Surrogate-model predictions

ML-estimated r²SCAN+rVV10 gives the AlAs (111)A/InP (111)B interface an interfacial work of separation of 2.44 J/m2.
ML-estimated r²SCAN+rVV10 predicts that the t-HfO2 (001)/Cu3TaTe4 (110) interface has an interfacial work of separation of 0.49 J/m2.
ML-estimated r²SCAN+rVV10 gives the Ti3Ge (110)/MgSc2S4 (100) interface (remark: this method failed a lab check: work of separation) an interfacial work of separation of 1.38 J/m2.
ML-estimated r²SCAN+rVV10 predicts that the Au (100)/ThNi2 (10-11) interface has an interfacial work of separation of 2.97 J/m2.
ML-estimated r²SCAN+rVV10 predicts that the HfTe5 (021)/hexagonal YSi2 (10-11) interface has an interfacial work of separation of 0.86 J/m2.
ML-estimated r²SCAN+rVV10 predicts that Fm-3m Ir2P(100) on Pm-3m CsAu(100) (remark: this method failed a lab check: work of separation) has an interfacial work of separation of 1.55 J/m2.
ML-estimated r²SCAN+rVV10 gives Fm-3m K2S(111) on Pn-3m Cu2O(111) an interfacial work of separation of 0.62 J/m2.
ML-estimated r²SCAN+rVV10 gives the Cu (100)/TiRu (111) interface an interfacial work of separation of 3.55 J/m2.
ML-estimated r²SCAN+rVV10 predicts that the MgAu (111)/Sn (110) interface has an interfacial work of separation of 1.56 J/m2.
ML-estimated r²SCAN+rVV10 gives the TmTl (110)/LaCu2 (0001) interface an interfacial work of separation of 2.32 J/m2.
ML-estimated r²SCAN+rVV10 gives P-3m1 NiTe2(0001) on Cmcm Pd3Te2(110) an interfacial work of separation of 1.04 J/m2.
ML-estimated r²SCAN+rVV10 predicts that the Th (110)/Mo2C (010) interface has an interfacial work of separation of 3.88 J/m2.
ML-estimated r²SCAN+rVV10 predicts that Pm-3n Nb3Au(100) on Pm-3m YMg(100) has an interfacial work of separation of 3.07 J/m2.
ML-estimated r²SCAN+rVV10 predicts that the α-W (100)/TiTc (100) interface has an interfacial work of separation of 9.04 J/m2.
ML-estimated r²SCAN+rVV10 gives Ce(111) on SrF2(111) (fluorite structure) (remark: this method failed a lab check: a work of adhesion's change between two substrates) an interfacial work of separation of 0.63 J/m2.
ML-estimated r²SCAN+rVV10 gives P63/mmc NbSe2(0001) on P63/mcm Ti5Si3(0001) an interfacial work of separation of 2.12 J/m2.
ML-estimated r²SCAN+rVV10 predicts that the SrO (100)/Cs2ZrCl6 (100) interface has an interfacial work of separation of 0.22 J/m2.
ML-estimated r²SCAN+rVV10 gives the NbO (110)/ScPO4 (100) interface (remark: this method failed a lab check: work of separation) an interfacial work of separation of 1.4 J/m2.
ML-estimated r²SCAN+rVV10 predicts that Pca21 PtGeSe(010) on Pnma CaH2(011) has an interfacial work of separation of 0.84 J/m2.
ML-estimated r²SCAN+rVV10 gives a film of Au (111) on GaPO4 (01−12) (remark: this method failed a lab check: a work of adhesion's change between two substrates) an interfacial work of separation of 0.36 J/m2.
ML-estimated r²SCAN+rVV10 predicts that the LaSeF (10-10)/SrZn2As2 (10-11) interface has an interfacial work of separation of 0.49 J/m2.
ML-estimated r²SCAN+rVV10 predicts that the Cd (10-10)/YPt2 (110) interface has an interfacial work of separation of 2.57 J/m2.
ML-estimated r²SCAN+rVV10 gives the MoB2 (10-11)/Lu (0001) interface an interfacial work of separation of 4.77 J/m2.
ML-estimated r²SCAN+rVV10 gives the A15 W (110)/LaPd3 (110) interface an interfacial work of separation of 4.16 J/m2.